Estimates, from a fitted model

ML-estimated bulk modulus K [gigapascals]
Be3Al1.93Cr0.07Si6O18 = 174
Si0.05Ge0.95O2 = 67
Rb4BaI6 = 11.9
CrCuTe2 (space group I-42d, no. 122) = 52
NaAl = 32.5
Sr2Pt = 29.9
EuGe2As2 (space group I4/mmm) = 48.6
SrEu4O = 24.2